1. Ca2La4ZnAl3 [P-4m2]: ML-r2SCAN plasmonic quality −ε1/ε2 at 633 nm 0.2
2. Y2Ni2Ag [Cmmm]: ML-r2SCAN plasmonic quality −ε1/ε2 at 633 nm 0.3
3. Zn2Fe2V2O [I4/mmm]: ML-r2SCAN plasmonic quality −ε1/ε2 at 633 nm 0.0
4. AuMg4In4 [C2/m]: ML-r2SCAN plasmonic quality −ε1/ε2 at 633 nm 1.3
5. Ca2Ir3MnGe4 [P-4m2]: ML-r2SCAN plasmonic quality −ε1/ε2 at 633 nm 0.5
6. La5Pd4Ga [P4/mmm]: ML-r2SCAN plasmonic quality −ε1/ε2 at 633 nm 0.1
7. Sc2Ge [P6_3/mmc]: ML-r²SCAN+rVV10 plasmonic quality −ε1/ε2 at 633 nm 0.0
8. GeCuZn [F-43m]: ML-r2SCAN plasmonic quality −ε1/ε2 at 633 nm 0.7
9. Ca2RuPdSb [P4/mmm]: ML-r2SCAN plasmonic quality −ε1/ε2 at 633 nm 0.4
10. Co2Ni8Pd [C2/m]: ML-r2SCAN plasmonic quality −ε1/ε2 at 633 nm 0.6
11. Ta2PdGe [P4/mmm]: ML-r2SCAN plasmonic quality −ε1/ε2 at 633 nm 0.2
12. HfCuZn5 [P4/mmm]: ML-r2SCAN plasmonic quality −ε1/ε2 at 633 nm 0.3